A machine-learned model estimated all of the following values to approximate the stated functional; they are not calculations or measurements. Some random noise has been added.

ML-predicted DFT-HSE06 | a dopant-vacancy complex of composition AsV in diamond-cubic Ge (Fd-3m) with Cl at an interstitial site attached (remark: all defects neutral) | incremental interstitial binding energy | 2.99 eV
Within ML-predicted r2SCAN+rVV10, the interfacial work of separation for the interface between In(101) and Al-terminated LiAlO2(101) containing 6.0e14 S atoms per square centimetre (remark: this method failed a lab check: a work of adhesion's change between two substrates) comes to about 1.3 J/m².
Going by ML-predicted DFT-HSE06, the Eb (energy released on pairing) for neutral pair from neutral constituents for an interstitial hydrogen atom next to an interstitial zinc atom in cubic boron arsenide should be 1.3 eV.
ML-predicted DFT-HSE06 predicts the binding energy (positive if they attract) (between neutral defects) for Mo on Ti's site next to interstitial Mn in rutile TiO2 (P42/mnm) to be about 2.2 eV.
Evaluating the relaxed work of separation for the Pt(001)/tetragonal zirconia-type ZrO2(001) interface after the addition of Mg at 12.4 atoms per nm² (remark: this method failed a lab check: a work of adhesion's change between two substrates) with ML-predicted r2SCAN+rVV10 gives 1.8 J/m².
Entry for a pair made of a substitutional Re impurity at the W site and a Co interstitial (Re(W)–Coᵢ) in tungstenite (WS₂) (P6₃/mmc, hexagonal): ML-predicted DFT-HSE06 E_bind for neutral defects (positive means attraction) = 1.3 eV.
The ML-predicted DFT-HSE06 data give the binding energy (positive if they attract) (between neutral defects) for the S<sub>Ge</sub>–Cu<sub>Ge</sub> pair in diamond-cubic Ge (Fd-3m, No. 227) as 2.3 eV.
For Re-terminated ReB2(0001) coated with RuAl(110), with 12.8 atoms of Cl per square nanometre at the boundary (remark: this method has passed no lab check, and failed one on pairs that react), ML-predicted r2SCAN+rVV10 gives the relaxed work of separation (impurity left on the energetically preferred surface) as 1.6 J/m².
Result for a vacancy decorated with two S on adjacent substitutional sites in diamond-cubic Ge (Fd-3m, cubic), ML-predicted DFT-HSE06 level, total binding energy (energy released on assembling the neutral cluster from isolated neutral defects): about 4.4 eV.
The pair binding energy (neutral defects, isolated defects minus complex) for the (As$_\text{O}$ + Au$_\text{i}$) complex in hexagonal La$_{2}$O$_{3}$, according to ML-predicted DFT-HSE06, is about 1.25 eV.
ML-predicted DFT-r2SCAN predicts the segregation energy (negative when the best interface site is more stable than a site inside the semiconductor) for the S interstitial at the plane of contact between V3Ge (relaxed from COD 1538974) and SiGe(100) (remark: an idealized interface) to be -2.7 eV.
Evaluating the pairing energy for neutral pair from neutral constituents (energy cost of separating the pair) for an Au-on-Si substitution complexed with a Sn-on-Ge substitution in zincblende Si₀.₅Ge₀.₅ (ordered alloy) with ML-predicted DFT-HSE06 gives about 0.3 eV.
In this work, the defect-defect binding energy for Nb on the W sublattice next to Ti on the W sublattice in WSe2 monolayer (remark: all defects neutral) at the ML-predicted DFT-HSE06 level is 0.77 eV.
In this work, the pairing energy for neutral defects (positive means attraction) for a Se dopant on an O site adjacent to W at an interstitial site (Se(O)–W(i)) in theta-alumina at the ML-predicted DFT-HSE06 level is 0.32 eV.
With ML-predicted DFT-HSE06, the complex binding energy (neutral defects, energy cost of separating the pair) for Mn_{Si}–P_{Si} in Si is 1.6 eV.
For the interface segregation energy (lowest-energy interface site minus semiconductor bulk site) for the PdSn4/Si(110) heterointerface hosting the Zr interstitial (remark: an idealized interface), the ML-predicted DFT-r2SCAN value is about -2.6 eV.
For the binding energy (energy released when two neutral defects form a neutral pair) of one Ga atom in place of a host W atom in the first coordination shell of the W vacancy in WSe2 monolayer, ML-predicted DFT-HSE06 yields about 1.0 eV.
As for a Ru–Ba defect pair (Ru_W–Ba_W) in 2H-tungsten diselenide, the binding energy of the complex (energy released on pairing) for neutral defects with ML-predicted DFT-HSE06 comes out at 0.8 eV.
